According to ML-r²SCAN+rVV10 with HSE06 band edges, an antimony interstitial in trigonal BaMg₂Sb₂ (P3̄m1) (in the growth limit that most favours this defect) (remark: further charges may be stable) has a ΔH_f (E_F = E_VBM + E_g/2) of 2.50 eV. At the ML-r²SCAN+rVV10 level, a (100)-oriented surface of monoclinic SiTe₂ (C2/c) shows a surface energy per unit area of 0.20 J m⁻². According to ML-r²SCAN+rVV10, a dilute N impurity in rhombohedral Se (R3̄m) has a dissolution energy from the elemental solute of 2.31 eV. At the ML-r²SCAN+rVV10 level, I4/mmm Sr₂TiO₄(001) on a Fd3̄m Si(110) substrate, coincidence cell 2 (remark: this method failed a lab check) shows an ideal work of separation of 1.17 J m⁻². According to ML-r²SCAN+rVV10, hexagonal CsVTe₃ (P6₃/mmc) has a heat of formation of -0.74 eV/atom. According to ML-r²SCAN+rVV10 with HSE06 band edges, antisite copper on the lanthanum sublattice in hexagonal La₃CuSiSe₇ (P6₃) (in the growth limit that most favours this defect) (remark: further charges may be stable) has a ΔH_f (E_F = E_VBM + E_g/2) of 1.05 eV. At the ML-r2SCAN level, PaTa2Ac3O12 (C2/c) shows a predicted energy band gap of 3.87 eV. At the ML-r²SCAN with hybrid band edges level, a 1L MoTe₂ channel with an a-La₀.₇Al₀.₃O₁.₅ dielectric (remark: a learned potential made the glass; this method failed a lab check) shows an electron barrier from MoTe₂ into La₀.₇Al₀.₃O₁.₅ of 3.02 eV. According to ML-r2SCAN, a (134̄1)-oriented surface of rhombohedral Zr₆SrN (R3̄m) has a surface energy per unit area of 1.33 J m⁻². According to ML-r²SCAN+rVV10 with HSE06 band edges, Re on W's site in WSeS (P-6m2) (remark: further charges may be stable) has an E(0/1+) - E_VBM of 1.02 eV. According to ML-r2SCAN, tetragonal LaSc₂Pd₉ (P4/mmm) has a resistivity ρ at 300 K of 12.0 uOhm cm. According to ML-r2SCAN, HfGe2O6 (P21) has an ε_s of 9.6. At the ML-HSE06 on a learned potential's paths level, sodium hopping between interstitial positions in orthorhombic NaCuS (Pnma) (ion charge: 1, path: the easiest) shows an E_m of 0.20 eV. At the ML-r2SCAN level, monoclinic MgSn₂ (P2₁/c) shows an incompressibility of 41.5 GPa. At the ML-r2SCAN level, a dilute Cu solute in Ir (Fm-3m) shows a dissolution energy from the elemental solute of 0.48 eV. According to an ML model of a learned potential, amorphous Si₀.₅₈La₀.₃₇Sc₀.₀₅OxNy (N/(N+O) = 0.4) has a dens. of 4.44 g/cc.